Machine-learning estimates, not calculations

polar orthorhombic hafnium oxide [Pca21], O-Y pair (O(i)–Y(Hf))
functional: ML-HSE06
binding energy of the complex (E_F = E_v + E_g/2, energy released on pairing): 0.12 eV

wurtzite gallium nitride [P63mc], vacancy-La pair (v(N)–La(Ga))
functional: estimated HSE06
remark: shallow levels aren't counted
(2+/+) level relative to the valence band maximum: 0.65 eV

3C-silicon carbide, Ga-Ga pair (Ga(Si)–Ga(Si))
functional: ML-predicted HSE06
remark: shallow levels aren't counted
acceptor ionization energy (0/-): 0.32 eV

SiO2 [P3221], F migration by the interstitial mechanism, α-quartz, charge +1
functional: ML-predicted r2SCAN
migration barrier: 1.12 eV

diamond-cubic germanium, migration of the Au interstitial, 1+ charge state
functional: surrogate r2SCAN
migration barrier: 0.29 eV

beta-silicon nitride, O-As pair (O(i)–As(Si))
functional: surrogate HSE06
remark: shallow levels aren't counted
acceptor ionization energy (0/-): 1.53 eV